Surrogate-model predictions

monoclinic HfO2 (P21/c), Hf on O's site next to N on O's site
functional: ML-estimated DFT-HSE06
binding energy (positive if they attract) (between neutral defects): 3.51 eV

4H-carborundum, complex formed by interstitial Cr and interstitial Cl (Cr_i–Cl_i)
functional: ML-predicted DFT-HSE06
binding energy (positive if they attract) (Cl_i(+1) + Cr_i(0) → Cl_i–Cr_i(+1)): 1.28 eV

α-gallium mononitride, complex formed by interstitial Cu and C at the N position (Cu_i–C_N)
functional: surrogate DFT-HSE06
binding energy (positive if they attract) (C_N(0) + Cu_i(+2) → C_N–Cu_i(+2)): 0.81 eV

hafnium zirconate (HfZrO4) (No. 7), complex formed by interstitial N and W at the Hf position (N_i–W_Hf), ordered mixed crystal
functional: surrogate DFT-HSE06
binding energy (positive if they attract) (W_Hf(+2) + N_i(+1) → W_Hf–N_i(+3)): 0.18 eV

θ-aluminum(III) oxide, complex formed by interstitial Na and Mn at the Al position (Na_i–Mn_Al)
functional: ML-predicted DFT-HSE06
binding energy (positive if they attract) (Mn_Al(0) + Na_i(+1) → Mn_Al–Na_i(+1)): 0.16 eV

monoclinic zirconium(IV) oxide, complex formed by interstitial Na and interstitial Li (Na_i–Li_i)
functional: surrogate DFT-HSE06
binding energy (positive if they attract) (Li_i(+1) + Na_i(+1) → Li_i–Na_i(+2)): -0.01 eV

c-elemental silicon, complex formed by interstitial Co and a substitutional Te impurity (Co_i–Te_Si)
functional: surrogate DFT-HSE06
binding energy (positive if they attract) (Te_Si(+1) + Co_i(+1) → Te_Si–Co_i(+2)): -0.22 eV